Crystal	Symmetry	Functional	Result
Sn<sub>2</sub>TiZn<sub>3</sub>N<sub>6</sub>	Pmc2<sub>1</sub>, #26	ML-r2SCAN	E<sub>form</sub> -0.41 eV atom⁻¹
Ga<sub>2</sub>AsSb (001) contacted by Ta<sub>2</sub>C	-	ML-r2SCAN	interfacial energy γ 1.30 J/m2
Ag(C<sub>8</sub>H<sub>6</sub>ON<sub>4</sub>S)(PF<sub>6</sub>)	Cm, #8	ML-r2SCAN+rVV10	hole effective mass 2.81 m_e
SnSe3	P21/m	ML-GW (G0W0@r2SCAN)	estimated E<sub>g</sub> 0.40 eV